# Estimates from a network trained on simulations

Ba2Rh2Sn (Immm) / ML-r2SCAN+rVV10 / estimated electronic band gap: 0.00 eV
Ba2O(SO4) (C2/m, monoclinic), (001) face, from the bulk band edges / ML-hybrid DFT (HSE06) / VBM depth below vacuum: 5.81 eV
AgCd2GaO4 (I-42m, tetragonal), Cd-on-Ga antisite defect (CdGa) / ML-hybrid DFT (HSE06) (remark: further charges may be stable) / (0/-) charge transition level above the VBM: 0.54 eV
Ag2HgZrSe4 (110) (I-4, tetragonal) / an ML model of the study of adsorption in HSE06 (starting from r2SCAN+rVV10's structures) / E_ads(O) from HSE06: 1.41 eV